Calculated results with some random noise added

| formula | space group | case | method | result |
|---|---|---|---|---|
| beta-silicon carbide | - | Be substitutional on Si (Be(Si)) | approximate HSE06 | acceptor level (−1/0) above Ev 0 eV |
| 2H-tungsten diselenide | P63/mmc | Se vacancy defect neighboring a Ta substitutional on W (Vac(Se)–Ta(W)) | approximate HSE06 | Eb (neutral pair from neutral constituents, > 0 is attractive) -0.1 eV |
| IGZO (InGaZnO4) | P2/m | Zn antisite on the Ga site neighboring an Al substitutional on Ga (Zn(Ga)–Al(Ga)), ordered alloy phase | approximate HSE06 | Eb (neutral pair from neutral constituents, > 0 is attractive) 0.32 eV |
| diamond cubic Si | Fd-3m | C on Si's site next to Zn on Si's site | approximate HSE06 | Eb (C(Si) (q = 0) + Zn(Si) (q = -2) → (C(Si)–Zn(Si)) (q = -2), > 0 is attractive) 0.57 eV |